Surrogate-model predictions for possibly hypothetical materials

ML-r2SCAN+U run on SrAg₃Zn₄O₁₂ in Im3̄ finished: reflectivity at the dip wavelength = 21.4 %
ML-DFT-r2SCAN run on SrNi₂CuZn in I4̄m2 finished: reflectivity at the dip wavelength = 52.6 %
ML-DFT-r2SCAN run on Li₂AlNiRh₄ in P4/mmm finished: reflectivity at the dip wavelength = 59.1 %
ML-DFT-r2SCAN run on TiN₆V₅ in P2₁/m finished: reflectivity at the dip wavelength = 38.8 %